Neural-network predictions for known or invented materials (not calculations)

We ran ML-DFT (r2SCAN) on the (100) surface of monoclinic MnCr₃Ta₆ (space group P2₁/m) and found that its adsorption energy of H2O by r2SCAN is -0.91 eV.
We ran ML-DFT (r2SCAN) on the (102) surface of orthorhombic NiCaSi (space group Pnma) and found that its adsorption energy of NH3 by r2SCAN is -0.86 eV.
We ran an ML model of the study of adsorption in HSE06+D4 (starting from r²SCAN's structures) on the (310) surface of cubic Al₇Y₄Si₆ (space group Im-3m) and found that its adsorption energy of OH by HSE06+D4 is -1.74 eV.
We ran ML-RPBE on the (113) surface of orthorhombic ZnAgBaO₃ (space group Amm2) and found that its adsorption energy of N by RPBE is 1.85 eV.
We ran ML-RPBE on the (02-21) surface of In2B3 (space group P-3m1) and found that its adsorption energy of N by RPBE is 0.25 eV.
When the (103) surface of BaLa5Ag2 (space group Immm) is calculated with an ML model of the study of adsorption in HSE06 (starting from r²SCAN's structures), the adsorption energy of S by HSE06 is -3.69 eV.
When the (310) surface of Zr4CuGe (space group P4/mcc) is calculated with ML-RPBE, the adsorption energy of NH2 by RPBE is -1.44 eV.
We ran ML-RPBE on the (100) surface of tetragonal TlInMg₁₄ (space group P4/mmm) and found that its adsorption energy of H by RPBE is -0.14 eV.